Surrogate-model predictions

At the ML-predicted HSE06 hybrid DFT level, hafnium-site titanium neighboring a copper interstitial (Ti_{Hf}–Cu_{i}) in ordered Hf0.5Zr0.5O2 in Pc, no. 7 (alloy in an ordered configuration) shows a binding energy (positive if they attract) (Ti_Hf(-1) + Cu_i(-1) → Ti_Hf–Cu_i(-2)) of 0.33 eV. According to ML-estimated HSE06 hybrid DFT, Zr on Hf's site next to interstitial Cr in monoclinic HfO2 in P21/c has a binding energy (positive if they attract) (Zr_Hf(0) + Cr_i(+2) → Zr_Hf–Cr_i(+2)) of 0.06 eV. According to surrogate HSE06 hybrid DFT, silicon-site rhenium neighboring a fluorine interstitial (Re_{Si}–F_{i}) in hafnon (hafnium orthosilicate) has a binding energy (positive if they attract) (Re_Si(+3) + F_i(-1) → Re_Si–F_i(+2)) of 1.74 eV. According to ML-predicted HSE06 hybrid DFT, gallium-site iron neighboring gallium-site phosphorus (Fe_{Ga}–P_{Ga}) in α-gallium(III) nitride has a binding energy (positive if they attract) (Fermi level at the valence band's top) of 0.06 eV. According to surrogate HSE06 hybrid DFT, an oxygen-on-indium antisite defect neighboring oxygen-site selenium (O_{In}–Se_{O}) in bixbyite indium sesquioxide has a binding energy (positive if they attract) (O_In(-1) + Se_O(0) → O_In–Se_O(-1)) of 2.02 eV. According to ML-predicted HSE06 hybrid DFT, zirconium-site tantalum neighboring zirconium-site tantalum (Ta_{Zr}–Ta_{Zr}) in monoclinic zirconium oxide in P21/c, no. 14 has a binding energy (positive if they attract) (Fermi level at the conduction band's bottom) of 0.18 eV. At the ML-predicted HSE06 hybrid DFT level, aluminum-site rhenium neighboring aluminum-site zinc (Re_{Al}–Zn_{Al}) in α-aluminium oxide shows a binding energy (positive if they attract) (between neutral defects) of 4.28 eV. According to estimated HSE06 hybrid DFT, nitrogen-site tellurium neighboring a carbon interstitial (Te_{N}–C_{i}) in wurtzite aluminum nitride in P63mc, no. 186 has a binding energy (positive if they attract) (between neutral defects) of 3.03 eV. According to ML-estimated HSE06 hybrid DFT, a chlorine interstitial neighboring a cobalt interstitial (Cl_{i}–Co_{i}) in magnesia (MgO) in Fm-3m, no. 225 has a binding energy (positive if they attract) (Cl_i(0) + Co_i(+1) → Cl_i–Co_i(+1)) of 0.53 eV. According to ML-predicted HSE06 hybrid DFT, a chromium interstitial neighboring a potassium interstitial (Cr_{i}–K_{i}) in zinc-blende gallium(III) arsenide in F-43m, no. 216 has a binding energy (positive if they attract) (between neutral defects) of 0.26 eV. At the estimated HSE06 hybrid DFT level, F on O's site next to interstitial Na in α-quartz SiO2 in P3221 shows a binding energy (positive if they attract) (F_O(-1) + Na_i(+1) → F_O–Na_i(0)) of 1.71 eV. At the ML-predicted HSE06 hybrid DFT level, silicon-site molybdenum neighboring silicon-site antimony (Mo_{Si}–Sb_{Si}) in 3C-silicon carbide in F-43m, no. 216 shows a binding energy (positive if they attract) (Mo_Si(+1) + Sb_Si(+1) → Mo_Si–Sb_Si(+2)) of -0.4 eV. At the estimated HSE06 hybrid DFT level, zinc-site lithium neighboring zinc-site scandium (Li_{Zn}–Sc_{Zn}) in B4 zinc(II) oxide shows a binding energy (positive if they attract) (Fermi level at the valence band's top) of 0.45 eV. At the ML-predicted HSE06 hybrid DFT level, titanium-site rhenium neighboring a beryllium interstitial (Re_{Ti}–Be_{i}) in anatase (titania) shows a binding energy (positive if they attract) (Re_Ti(+1) + Be_i(+2) → Re_Ti–Be_i(+3)) of -0.15 eV. According to ML-HSE06 hybrid DFT, gallium-site sodium neighboring a chlorine interstitial (Na_{Ga}–Cl_{i}) in beta-gallia has a binding energy (positive if they attract) (Na_Ga(0) + Cl_i(+1) → Na_Ga–Cl_i(+1)) of 1.22 eV. According to surrogate HSE06 hybrid DFT, a chlorine interstitial neighboring a fluorine interstitial (Cl_{i}–F_{i}) in germanium-I has a binding energy (positive if they attract) (Cl_i(+1) + F_i(-1) → Cl_i–F_i(0)) of 0.8 eV.